# Surrogate-model predictions

With ML-r²SCAN with HSE06's shift, we obtain for amorphous InSbTe (atomic ratio In:Sb:Te = 16:16:68) (remark: a learned potential made the glass; this method failed a lab check) an estimated E_g (Tauc) of 0.7 eV.
Calculations on amorphous Se68Si13Ga13W6 oxide with ML-r²SCAN with HSE06's shift (remark: a learned potential made the glass; this method failed a lab check) yield an estimated E_g (Tauc) of 4.4 eV.